# Predictions of a model fitted to DFT for possibly hypothetical materials (not calculations)

ML-hybrid DFT (HSE06) run on AlCdMn2S4 (space group I-42m, #121), fluorine-on-sulfur substitution (FS) (remark: further charges may be stable) finished: (0/-) CTL below the CBM = 0.66 eV
ML-r2SCAN with HSE06 band edges run on Na2MgH4 (space group I4/mmm), H vacancy (remark: further charges may be stable) finished: (0/-) CTL below the CBM = 0.73 eV
ML-hybrid DFT (HSE06) run on Rb3GePSe7 (space group P-1, #2), nitrogen-on-selenium substitution (NSe) (remark: further charges may be stable) finished: (0/-) CTL below the CBM = 1.50 eV
ML-hybrid DFT (HSE06) run on Sr3Si2As4 (space group C2/c), Mg on As's site (remark: further charges may be stable) finished: (0/-) CTL below the CBM = 0.21 eV
ML-hybrid DFT (HSE06) run on Y3ScO6 (space group Cmc21), Zr on Y's site (remark: further charges may be stable) finished: (0/-) CTL below the CBM = 0.36 eV
ML-hybrid DFT (HSE06) run on Zn2GeS4 (space group Pnma, #62), lithium-on-zinc substitution (LiZn) (remark: further charges may be stable) finished: (0/-) CTL below the CBM = 2.73 eV
ML-r2SCAN with HSE06 band edges run on olivine-type calcium thiosilicate, vanadium-on-calcium substitution (remark: further charges may be stable) finished: (0/-) CTL below the CBM = 0.26 eV
ML-r2SCAN+rVV10 with HSE06 band edges run on GaCdSbSe (space group R3m, #160), antimony on the selenium site (SbSe) (remark: further charges may be stable) finished: (0/-) CTL below the CBM = 0.98 eV
ML-r2SCAN with HSE06 band edges run on W2InCuO8 (space group C2/c, #15), carbon-on-oxygen substitution (CO) (remark: further charges may be stable) finished: (0/-) CTL below the CBM = 1.27 eV
ML-hybrid DFT (HSE06) run on In2GeSe (space group I-42d, #122), germanium on the indium site (GeIn) (remark: further charges may be stable) finished: (0/-) CTL below the CBM = 0.01 eV
ML-hybrid DFT (HSE06) run on AlCu2AgO4 (space group I-42m, #121), copper on the aluminum site (CuAl) (remark: further charges may be stable) finished: (0/-) CTL below the CBM = 0.90 eV
ML-r2SCAN with HSE06 band edges run on SnGa4S7 (space group Pc, #7), copper-on-gallium substitution (CuGa) (remark: further charges may be stable) finished: (0/-) CTL below the CBM = 2.37 eV